Estimates from a network trained on simulations for known or invented materials.

ML-r2SCAN with HSE06 band edges run on TiRh3/Ge(111) (remark: this method failed a lab check) finished: p-type Schottky barrier = -0.01 eV